# A fitted model's guesses for real and hypothetical materials (not first-principles results)

Q: What does ML-DFT (r2SCAN) give for CaYb5InSn4Au (space group C2/c)?
A: The bulk modulus B_0 is 50.8 GPa.

Task: estimate the ML-r2SCAN+rVV10 result for W3Pt (space group Pm-3n).
Answer: bulk modulus B_0 335 GPa